Estimated by a model fitted to DFT

MgPd(110) on a Pd2Si(10-10) substrate by ML-estimated r2SCAN+rVV10 → work of separation (WoS) 2.78 J/m²
Pnma MoO3(100) on F-43m ZnS(100) by ML-estimated r2SCAN+rVV10 → work of separation (WoS) 0.55 J/m²
Pmmn CuTe(001) on Fm-3m HfN(100) by ML-estimated r2SCAN+rVV10 → work of separation (WoS) 1.47 J/m²
YCu5(0001) on a Cu2CdSiTe4(001) substrate by ML-estimated r2SCAN+rVV10 (remark: this method failed a lab check: work of separation) → work of separation (WoS) 1.68 J/m²